Na4MoO5 (space group P-1), temperature: 300 by ML-r2SCAN meta-GGA => isotopically pure average lattice thermal conductivity at 300 K (r2SCAN, BTE) 2.30 W/m·K
amorphous Ti44N24Ga17Hf15 oxide by ML-r2SCAN with HSE06's shift (remark: a learned potential made the glass; this method failed a lab check) => estimated E_Tauc 3.99 eV
Ca6Cu(BN2)2N3 (space group P21/c) by ML-r2SCAN meta-GGA => effective hole mass 3.21 m_0
Cs2Si6Se11 (space group #193) by ML-HSE06 hybrid DFT => estimated bandgap 2.84 eV
interface of In0.1875Ga0.8125As0.625Sb0.375 with AlSb0.25As0.75 on a (001) InP substrate by ML-HSE06 with spin–orbit coupling (remark: this method failed a lab check) => conduction band step from the first layer to the second layer 0.40 eV
single-layer PbI2/AuAl2(111) by ML-r2SCAN+rVV10 with HSE06 band edges (remark: this method failed a lab check) => φBn -0.15 eV
C19H11BrN2O3 (space group P-1) by ML-r2SCAN+rVV10 => electron effective mass m* 7.4 m_0
high-temperature hexagonal barium aluminate, (10-11) slab, from the bulk band edges by ML-r2SCAN meta-GGA => E_vac − E_VBM 6.17 eV